Estimates, from a fitted model

Columns: ML-estimated modulus of compression [GPa]; ML-estimated highest phonon frequency [wavenumbers]; ML-estimated mean atomic volume [Å³ per atom]
Fe8Cu5 is 132 290 12.16
In0.95Si0.05Sb is 48.6 260 33.5
BaY0.28Sm1.72F8 is 72 490 14.49
Ni2CaB6F24 is 28.5 1100 11.88
Tc0.92Ru0.08 is 297 230 14.29
C12Cl10O (No. 2) is 10.4 1600 17.80
BaFe4Cl12 is 22.7 360 24.3
BaCe0.77Y0.23O2.925 is 106 620 16.84
Mn8SiTe9O28 is 58 810 14.59
CoNb2Sr3O9 is 151 830 12.77
Ba0.92Ni4Sb8.43Sn3.57 (No. 204) is 78 200 23.5
V9Ag2Ge4 is 153 330 14.53
CaP6Rh2Se19 is 24.8 470 25.4
P21/m AlLi5Si2 is 37.9 480 16.34
Bi2ZnAs6S13 is 28.5 400 23.1
S2SiO4 is 25.3 1100 14.71
IrSnTm is 138 210 20.3
Ta0.71W0.29 is 226 190 17.39
MgH2SeO5 is 47.9 2600 10.55
ZnGe is 66 230 18.66
Al9Fe2Ge5 is 100 380 16.55
VAlO4 is 120 1000 11.49
Ag3Hg is 93 150 17.82
MoAlTi is 153 380 15.82